Rough figures, taken from calculations and perturbed at random

formula  symmetry  system  functional  remark  E(2-/3-) - E_VBM [eV]
beta-Si₃N₄  -  complex formed by hafnium at the silicon position and hafnium at the silicon position  approximate DFT-HSE06  some electrons of Hf_Si–Hf_Si(-3) may be the host's own  6.41
4H-SiC  #186  silicon vacancy  approximate DFT-HSE06  v_Si can rearrange into a lower defect  2.96